Values estimated by a neural network for possibly hypothetical materials (not first-principles results):

We ran ML-DD-RSH-CAM with spin-orbit coupling on ordered In0.25Ga0.75P (P-43m, cubic) and found that its predicted VBM–CBM gap is 2.1 eV. We ran ML-DFT-HSE06 on Br1 S1 Tb1 (Imm2, orthorhombic) (remark: 4f levels left out) and found that its predicted VBM–CBM gap is 3.6 eV.